Q: What does ML-HSE give for Sr3SiN3 (space group R-3)?
A: The optical permittivity ε_opt is 5.69.